- a-Si0.8Dy0.2O1.9 gate dielectric on GaN: ML-r2SCAN with hybrid band edges (remark: a learned potential made the glass; this method failed a lab check; 4f levels left out) conduction-edge offset (insulator minus the semiconductor) 3.5 eV
- a-B0.5Si0.5O0.7N0.7 gate dielectric on single-layer MoS2: ML-r2SCAN with hybrid band edges (remark: a learned potential made the glass; this method failed a lab check) conduction-edge offset (insulator minus the semiconductor) 2.8 eV
- a-AlScO3 gate dielectric on InGaAs2: ML-r2SCAN with hybrid band edges (remark: a learned potential made the glass; this method failed a lab check) conduction-edge offset (insulator minus the semiconductor) 3.1 eV
- amorphous GaTmO3 on 4H-SiC: ML-r2SCAN with hybrid band edges (remark: a learned potential made the glass; this method failed a lab check; 4f levels left out) conduction-edge offset (insulator minus the semiconductor) -0.3 eV